{"formula": "Mg7Sb2F20", "sg": "C2/m", "xc": "ML-HSE06", "estimated energy band gap [eV]": 5.91}
{"formula": "AgIn gate electrode on a-HfSiO4", "xc": "ML-r2SCAN", "remark": "a learned potential made the glass", "work of separation with slabs frozen at the interface geometry [J/m²]": 0.23}
{"formula": "TiAl(101)/Ta2O5(100) (B-type pentoxide structure) interface", "xc": "ML-r²SCAN+rVV10 with HSE06 band edges", "Ec − EF at the interface [eV]": 0.71}
{"formula": "I41md NbP(001) on Cm AlGa3N4(010) [wurtzite (11-20)]", "xc": "ML-r²SCAN+rVV10 with HSE06 band edges", "remark": "this method failed a lab check", "Ec − EF at the interface [eV]": 1.39}